Machine-learning estimates, not calculations

tetragonal ZnSnP2(110) on top of tetragonal Ba2ZnN2(001)
functional: ML-estimated r²SCAN+rVV10
W_sep: 0.97 J m-2

cubic RbCaF3(110) on top of cubic ScNiBi(110)
functional: ML-estimated r²SCAN+rVV10
W_sep: 1.24 J m-2

tetragonal NbP(101) on top of orthorhombic Ag3Sn(001)
functional: ML-estimated r²SCAN+rVV10
W_sep: 2.05 J m-2

monoclinic Ir4Si5(10-1) on top of hexagonal AuSn(10-11)
functional: ML-estimated r²SCAN+rVV10
W_sep: 2.03 J m-2